Surrogate-model predictions for possibly hypothetical materials.

Q: What does ML-r2SCAN+rVV10 give for BaAsO2At [Cmcm]?
A: The me* is 0.8 m_e.